These calculated values have been blurred a little, so none is exact.

Applied to a pair made of interstitial H and a vacancy on the O sublattice in α-SnO (remark: the atom fills the vacancy), approximate DFT-HSE06 gives the binding energy (positive if they attract) (v_O(0) + H_i(+1) → v_O–H_i(+1)) as about 1.36 eV.
Evaluating the segregation energy (from the interior of Al0.5Ga0.5As) for interfacial As-site P in the Al0.5Ga0.5As/GaAs(001) heterostructure (0.78 × 10¹⁴ atoms per square centimeter) with approximate DFT-r2SCAN gives about -0.02 eV.
The value we adopt for the approximate DFT-HSE06 energy relative to the main interface site (in place of Ge, in the interior of Ge) of substitutional C on Ge or Si sites at the Ge/Si(001) interface (1.69 × 10¹⁴ atoms per square centimeter) is about 0.4 eV.
Evaluating the electron barrier for the interface between ScRe2 and ZnO (0001) (remark: this method failed its lab check) with approximate r²SCAN with HSE06 band edges gives about -0.73 eV.
The entry for a WTeSe/HfSe2 heterobilayer (remark: this method failed a lab check: barrier for holes) records the approximate r²SCAN+rVV10 with HSE06 band edges hole barrier from the lower sheet into the upper as -0.37 eV.
Density functional theory with approximate DFT-r2SCAN puts the energy relative to the main interface site (in place of Si, in the first atomic layer of Si0.75Ge0.25) for magnesium occupying germanium or silicon sites at the interface of silicon grown on (001)-oriented Si0.75Ge0.25 (1.66 × 10¹⁴ atoms per square centimeter) (remark: the alloy is an ordered stand-in) at 0.1 eV.
Approximate DFT-HSE06 puts the binding energy (positive if they attract) (between neutral defects) for a pair made of a vacancy on the O sublattice and a Mg-on-Zn substitution in ZnO at about -0.4 eV.
Checked the approximate DFT-HSE06 transition level above valence band (-2/-3) for Sc on Hf's site next to a vacancy of O in monoclinic HfO2 (P21/c) (remark: at or just beyond a band edge in HSE06) and got about 5.7 eV.
This section concerns monolayer MoSi2N4 on Rh(110), whose unrelaxed work of separation in approximate r²SCAN+rVV10 is 1.06 J/m².
Using approximate r²SCAN (VASP, relaxed, k points: 4, spin orbit: False), we find that the shift of the electron barrier for Sb-doped a-Ti0.50(Si,Ge)0.50/Si0.5Ge0.5 contact sample 11 (dopant on Si site 2, plane 1, coordination: 2 Ge + 2 Si) is -0.46 eV.
The value we adopt for the approximate r²SCAN+rVV10 with HSE06 band edges hole barrier of Pnma TiSi (001) on R-3m Bi2GeTe4 (0001) (remark: this method failed a lab check: a barrier's change between two metals on one substrate) is about 1.1 eV.
The approximate r²SCAN (VASP, unrelaxed) value of the shift of the electron barrier for a-Ti0.50Si0.50/Si (contact sample 11, dopant: Sn_Si, plane 4, site 2, NN: 4 Si) is about -0.05 eV.
Approximate r²SCAN (VASP, relaxed) shift of the electron barrier for Ga-doped a-Ti0.50(Si,Ge)0.50/Si0.5Ge0.5 contact sample 14 (dopant on Si site 1, plane 2, coordination: 2 Ge + 2 Si): 0.10 eV.
For a system consisting of the interface between MoAl5 and CdTe (001) (remark: this method failed its lab check), the approximate r²SCAN with HSE06 band edges hole barrier is 1.37 eV.
For the electron barrier from the first layer into the second for the Al0.125Ga0.875As0.375P0.625–In0.25Al0.6875Ga0.0625As0.375P0.625 heterointerface, strained to GaAs (001), the approximate HSE06 + SOC value is -0.17 eV.
According to approximate DFT-HSE06, the migration barrier (in all three dimensions) for Zr migration by the vacancy mechanism in Y2O3 (Ia-3, bixbyite, on Y's site, paired with a vacancy of Y, charge -2) equals about 2.88 eV.
In approximate DFT-HSE06, the transition level below conduction band (+2/+1) associated with a pair made of a Se-on-As substitution and a Ga-on-As antisite in GaAs (remark: at or just beyond a band edge in HSE06) is 1.59 eV.
Entry for Al for Si in plane 3 (site 1, with 2 Ge and 2 Si as neighbours) at a contact of amorphous Ti0.50(Si,Ge)0.50 on Si0.5Ge0.5, sample 3: approximate r²SCAN (Ansatz, on VASP's structure) shift of the electron barrier = about 0.3 eV.
